Task: estimate the ML-r2SCAN+U result for KAgMo3O10 (Pnma, no. 62) (T = 300 K).
Answer: phonon thermal conductivity of the isotopically pure crystal 1.13 W/mK

Q: What does ML-r2SCAN with HSE06 band edges give for interstitial Al in YThAsTe2 (P21/m) (in the growth that favours it most) (remark: further charges may be stable)?
A: The formation energy for E_F in the middle of the band gap is 0.54 eV.

Task: estimate the ML-r2SCAN result for amorphous Si86Sr14 oxynitride with 70% N (remark: a learned potential made the glass).
Answer: static dielectric constant 8.7

Q: What does ML-r2SCAN give for KBa3NpS6 (R-3c, no. 167)?
A: The ε_elec from r2SCAN is 5.23.

Q: What does ML-RPBE give for a (001) slab of Pt3Se2 (I4/mmm, no. 139)?
A: The RPBE-calculated oxygen adsorption energy ΔE_O* is 2.21 eV.

Q: What does ML-r2SCAN+rVV10 give for amorphous W49Si29Al22 oxide (remark: a learned potential made the glass)?
A: The Young's modulus (Y) is 44.6 GPa.

Task: estimate the ML-r2SCAN with HSE06 band edges result for N on Se's site in FeSbSe (P21/c) (remark: further charges may be stable).
Answer: ε(-1/0) − E_v 0.87 eV

Q: What does ML-r2SCAN+rVV10 give for a Na(100) [Im-3m]/SrSi6N8(100) [Imm2] stack (remark: this method failed a lab check)?
A: The work of separation (WoS) is 1.30 J m⁻².

Q: What does ML-DD-RSH-CAM give for a hydrogen-on-oxygen substitution in Sr4Gd2P2CO6 (P6_3/m, no. 176) (remark: further charges may be stable)?
A: The ε(-1/0) − E_v is 1.39 eV.

Q: What does ML-r2SCAN give for Ga4InP (P4/mmm, no. 123)?
A: The predicted band-gap energy is 0.00 eV.

Task: estimate the ML-r2SCAN result for a single manganese impurity atom in Zr (P6_3/mmc, no. 194).
Answer: enthalpy of solution from the pure element 0.36 eV

Task: estimate the ML-r2SCAN with HSE06 band edges result for a ZrCu5 contact on BP(110) (remark: this method failed a lab check).
Answer: n-type SBH 1.28 eV